Estimates for ideal, clean interfaces

Compound; Functional; Remark; Interfacial work of separation [J/m^2]
Fm-3m SrF2(111) on R-3m SrCN2(01-12); estimated r²SCAN+rVV10; -; 0.55
Nb2Se(100) [C2/m] on Rh(100) [Fm-3m]; estimated r²SCAN+rVV10; -; 3.68
AuSn4(010) [Ccce] on LaZn(111) [Pm-3m]; estimated r²SCAN+rVV10; -; 2.28
Zr5Si3(10-10) [P63/mcm] on YB2(10-11) [P6/mmm]; estimated r²SCAN+rVV10; -; 2.89
ZrTe5(010) [Cmcm] on Bi(0001) [R-3m]; estimated r²SCAN+rVV10; -; 0.31
Be(0001) [P63/mmc] on CsHgF3(110) [Pm-3m]; estimated r²SCAN+rVV10; this method failed a lab check: work of separation; 1.84
SnSb2Te4(0001) [R-3m] on CaPdF6(01-12) [R-3]; estimated r²SCAN+rVV10; -; 0.38
V3B2(201) [P4/mbm] on ZrRh3(100) [Pm-3m]; estimated r²SCAN+rVV10; -; 5.39
Ga2O3(01-12) [R-3c] on InBO3(10-11) [R-3c]; estimated r²SCAN+rVV10; -; 1.27
Pnma SrRuO3(100) on P63/mmc Nb2GaC(0001); estimated r²SCAN+rVV10; -; 3.71
P21/c Pb2O3(100) on R-3 CaSnO3(10-14); estimated r²SCAN+rVV10; -; 1.14
Ba2ZnAs2(110) [Ibam] on La2O2Se(01-11) [P-3m1]; estimated r²SCAN+rVV10; -; 0.54